Crystal; Space group; System; Functional; E_form [eV]
KGaGeO4; P31c, no. 159; neutral O vacancy, O-rich; ML-r2SCAN; 3.7